Neural-network predictions (not simulated directly):

We ran ML-r2SCAN+rVV10 on a-As15Si4Te81 (remark: a learned potential made the glass) and found that its density is 5.46 g/cm³.

When Ni23Ta77 metallic glass is calculated with ML-r2SCAN (remark: a learned potential made the glass), the density is 15.29 g/cm³.

We ran ML-r2SCAN+rVV10 on amorphous Cu53P25Al22 oxide (remark: a learned potential made the glass) and found that its density is 3.90 g/cm³.

We ran ML-r2SCAN+rVV10 on a-S23Sb26Se51 (remark: a learned potential made the glass) and found that its density is 4.51 g/cm³.

We ran ML-r2SCAN+rVV10 on amorphous Ca47B40Si13 oxide (remark: a learned potential made the glass) and found that its density is 2.72 g/cm³.

When amorphous P18Te59Ni23 is calculated with ML-r2SCAN+rVV10 (remark: a learned potential made the glass), the density is 5.43 g/cm³.

We ran ML-r2SCAN+rVV10 on a-Al0.61B0.23Si0.16OxNy (N/(N+O) = 0.47) (remark: a learned potential made the glass) and found that its density is 2.86 g/cm³.

We ran ML-r2SCAN+rVV10 on a-Al0.48La0.29Hf0.23O1.615 (remark: a learned potential made the glass) and found that its density is 5.79 g/cm³.

We ran ML-r2SCAN+rVV10 on a-Ge0.4Al0.37Ti0.16Si0.07O1.815 (remark: a learned potential made the glass) and found that its density is 3.60 g/cm³.

We ran ML-r2SCAN+rVV10 on amorphous C89La11 oxide (remark: a learned potential made the glass) and found that its density is 3.36 g/cm³.

When a-Ta0.76Ba0.24O2.14 is calculated with ML-r2SCAN+rVV10 (remark: a learned potential made the glass), the density is 7.17 g/cm³.

We ran ML-r2SCAN+rVV10 on amorphous Si63S19Al18 oxide (remark: a learned potential made the glass) and found that its density is 2.36 g/cm³.

When a-Se0.9Sr0.1 is calculated with ML-r2SCAN+rVV10 (remark: a learned potential made the glass), the density is 4.36 g/cm³.

We ran ML-r2SCAN on amorphous W48B25Nb16Ta11 (remark: a learned potential made the glass) and found that its density is 14.67 g/cm³.

We ran ML-r2SCAN on a-As7B77Mg16 (remark: a learned potential made the glass) and found that its density is 3.80 g/cm³.

When amorphous Ga95Sn5 oxide is calculated with ML-r2SCAN+rVV10 (remark: a learned potential made the glass), the density is 5.36 g/cm³.